Estimates for ideal, clean interfaces

## Im-3m Fe(111)/Im-3m Nb(111) stack
ML-predicted r2SCAN+rVV10 results
work of separation W_sep: 4.8 J/m^2

## Fm-3m Al(111)/Pm-3m FeRh(100) stack
ML-predicted r2SCAN+rVV10 results
work of separation W_sep: 3.8 J/m^2